Predictions of a model fitted to DFT

## YCuO3(001) (space group Pm, monoclinic), from the bulk band edges
ML-r2SCAN+U results
E_vac − E_VBM: 6.49 eV

## Ac2Se3(100) (space group C2/m, monoclinic), from the bulk band edges
ML-HSE06 results
E_vac − E_VBM: 5.86 eV